Approximate values from a learned model for possibly hypothetical materials (not calculations).

Task: estimate the ML-r2SCAN+rVV10 result for the hexagonal BaTiSi₃O₉(0001)/cubic C(111) interface (remark: this method failed a lab check).
Answer: ideal work of separation 2.7 J m-2

Q: What does ML-r2SCAN+rVV10 give for the cubic Nb(110)/cubic PbS(100) interface (remark: this method failed a lab check)?
A: The ideal work of separation is 2.5 J m-2.

Task: estimate the ML-r2SCAN+rVV10 result for P-62m TaN(11-20) on Imma Zn2SnO4(001) [spinel (100)] (remark: this method failed a lab check).
Answer: ideal work of separation 1.4 J m-2

Q: What does ML-r2SCAN+rVV10 give for Cmcm Ta3N5(110) on Pm-3m TlCl(100) (remark: this method failed a lab check)?
A: The ideal work of separation is 0.5 J m-2.

Task: estimate the ML-r2SCAN+rVV10 result for the hexagonal V₂AlC(0001)/cubic AlSb(110) interface (remark: this method failed a lab check).
Answer: ideal work of separation 2.8 J m-2

Q: What does ML-r2SCAN+rVV10 give for the rhombohedral Ti₂O₃(0001)/cubic Nb(110) interface (remark: this method failed a lab check)?
A: The ideal work of separation is 2.6 J m-2.

Task: estimate the ML-r2SCAN+rVV10 result for the tetragonal TaMoN(001)/hexagonal CdSe(112̄0) interface (remark: this method failed a lab check).
Answer: ideal work of separation 0.8 J m-2

Q: What does ML-r2SCAN+rVV10 give for the tetragonal TiGa₃(112)/orthorhombic Sb₂S₃(100) interface (remark: this method failed a lab check)?
A: The ideal work of separation is 0.9 J m-2.

Task: estimate the ML-r2SCAN+rVV10 result for the rhombohedral Ba₂BiSbO₆(101̄1)/hexagonal MoTe₂(0001) interface (remark: this method failed a lab check).
Answer: ideal work of separation 0.3 J m-2

Q: What does ML-r2SCAN+rVV10 give for Pnma LaInO3(110) on Cm InGa3N4(010) [wurtzite (11-20)] (remark: this method failed a lab check)?
A: The ideal work of separation is 1.9 J m-2.

Task: estimate the ML-r2SCAN+rVV10 result for Fm-3m ScSb(100) on Pm-3m MgAu(100) (remark: this method failed a lab check).
Answer: ideal work of separation 1.5 J m-2

Task: estimate the ML-r2SCAN+rVV10 result for P6/mmm YCu5(10-10) on Pm-3m CoGa(110) (remark: this method failed a lab check).
Answer: ideal work of separation 3.1 J m-2